Estimates for ideal, clean interfaces

TaN(10-11) [P-62m] on cubic Ta(100) by estimated r2SCAN+rVV10 => ideal work of separation 3.9 J m⁻²
SiC(111)B [F-43m] on hexagonal K3Bi(0001) by estimated r2SCAN+rVV10 => ideal work of separation 1.68 J m⁻²